- Cl6HfLi2 (P2_1/c): ML-r2SCAN+rVV10 formation energy -2.18 eV/atom
- CaF6K2Mg (Fm-3m): ML-r2SCAN+U formation energy -3.66 eV/atom
- B24Ba3La (P4/mmm): ML-r2SCAN meta-GGA formation energy -0.55 eV/atom
- BrCaO2Pu (P2_1/m): ML-r2SCAN meta-GGA formation energy -3.06 eV/atom
- Ag15Cu2Ir15S32 (C2/m): ML-r2SCANh formation energy -0.42 eV/atom
- NSiZr3 (Cmcm): ML-r2SCAN meta-GGA formation energy -1.29 eV/atom
- Cs2I6Sn (Fm-3m): ML-r2SCAN+rVV10 formation energy -1.08 eV/atom
- As3BaBi10KS9 (Pmc2_1): ML-HSE06+D3 formation energy -0.48 eV/atom
- Lu6Sc3InBi2O18 (P-1): ML-r2SCAN meta-GGA formation energy -3.22 eV/atom
- AgMg3Zn (Cmcm): ML-r2SCAN meta-GGA formation energy -0.11 eV/atom
- ZnH4C4O4 (C2): ML-r2SCAN meta-GGA formation energy -0.79 eV/atom
- Cu3GeS3Se (Cm): ML-r2SCAN meta-GGA formation energy -0.38 eV/atom
- Ca7N2Tl3 (Cmmm): ML-r2SCAN meta-GGA formation energy -0.76 eV/atom
- Al2RuSr (P4/mmm): ML-r2SCAN meta-GGA formation energy -0.41 eV/atom
- La4PdGe (Pmmn): ML-r2SCAN meta-GGA formation energy -0.62 eV/atom
- GeO6PbTc (P4_2/mnm): ML-r2SCAN meta-GGA formation energy -1.51 eV/atom
- Ni2TiSi (C2): ML-r2SCAN meta-GGA formation energy -0.65 eV/atom
- CdF6Na3 (R-3): ML-r2SCAN meta-GGA formation energy -2.50 eV/atom
- Ge2Tc5V2 (I4/mmm): ML-r2SCAN meta-GGA formation energy -0.30 eV/atom
- O4VW (Pbcn): ML-HSE06 hybrid DFT formation energy -2.31 eV/atom
- ordered Cs0.75K0.25F (Cmmm): ML-r2SCAN meta-GGA formation energy -2.87 eV/atom
- Ba10ZnNi4Ge (Fmmm): ML-r2SCAN meta-GGA formation energy -0.08 eV/atom
- Pt3RhTi4 (Pm): ML-DFT (PBEsol) formation energy -0.90 eV/atom
- B3GdLa2N6 (P-1): ML-r2SCAN+rVV10 formation energy -1.62 eV/atom
- La3NO5Ti (Cmc2_1): ML-HSE06 hybrid DFT formation energy -3.16 eV/atom
- F4RhTl (C2/c): ML-r2SCAN meta-GGA formation energy -1.89 eV/atom
- Cu7Si14Tl (P-31m): ML-r2SCAN meta-GGA formation energy 0.10 eV/atom
- C9H14CuF3O3S (P-1): ML-r2SCAN+rVV10 formation energy -0.48 eV/atom
- AlNdO9PbSrTi2 (Ima2): ML-r2SCAN+rVV10 formation energy -3.23 eV/atom
- Cu3O7Sr2Y (Pmmm): ML-r2SCAN+rVV10 formation energy -2.14 eV/atom
- BiClF2 (P2_1/m): ML-r2SCAN+rVV10 formation energy -2.22 eV/atom
- Ru2Tm5 (C2/c): ML-r2SCAN meta-GGA formation energy -0.44 eV/atom